Input parameters for Ag1.76Ba6Sn5.24S16: ML-estimated band gap E_g = 2.4 eV
Input parameters for Ag0.7Cu0.3: ML-estimated hardness = 322 HV
Input parameters for Eu2Zn4SbAs3: ML-estimated band gap E_g = 0.9 eV
Input parameters for GdSiRh: ML-estimated polycrystalline bulk modulus = 111 GPa
Input parameters for TlSiFeF7: ML-estimated volume per atom = 14.40 Å^3
Input parameters for PrSn3Ru: ML-estimated volume per atom = 23.2 Å^3
Input parameters for Ca2CoSbO6: ML-estimated band gap E_g = 1.5 eV
Input parameters for BeAs2: ML-estimated stiffness coefficient C44 = 39.4 GPa
Input parameters for ScTa3CrTe2S6: ML-estimated coefficient of thermal conductivity = 1.8 W/m·K
Input parameters for TaTiGaO6: ML-estimated static dielectric constant ε_s = 31.6
Input parameters for CdGe5 (Imma, no. 74): ML-estimated electrical resistivity = 90 μΩ-cm
Input parameters for TaPtSi0.8Al0.2: ML-estimated Debye characteristic temperature = 274 K
Input parameters for Sr2.3Ca0.7AlSb3: ML-estimated phonon thermal conductivity = 1.3 W/mK
Input parameters for TbCu0.2Ag0.8Te2: ML-estimated band gap E_g = 1.1 eV
Input parameters for Ho2Sn2Au3 (R-3m, no. 166): ML-estimated c-axis lattice constant = 23.8 Å
Input parameters for CsKNb3Se3Cl11: ML-estimated C11 = 39 GPa